Estimated by a model fitted to DFT

Compound; Space group; Case; Theory; Remark; Result
theta-Al₂O₃; C2/m; As_Al-Fe_Al associate; surrogate DFT-HSE06; shallow levels aren't counted; transition level below conduction band (+2/+1) 3.88 eV
monoclinic HfO2; P21/c; Sc on Hf's site next to interstitial Mn; ML-estimated DFT-HSE06; shallow levels aren't counted; transition level below conduction band (+4/+3) 4.75 eV
α-quartz SiO₂; P3₂21; Ge_Si-P_Si associate; ML-estimated DFT-HSE06; shallow levels aren't counted; transition level below conduction band (+1/-1) 2.26 eV
4H-SiC; -; Al_Si-Be_C associate; ML-predicted DFT-HSE06; shallow levels aren't counted; transition level below conduction band (-2/-3) 0.34 eV
monoclinic ZrO₂; P2₁/c; Li_Zr-V_Zr associate; surrogate DFT-HSE06; shallow levels aren't counted; transition level below conduction band (-1/-3) 3.33 eV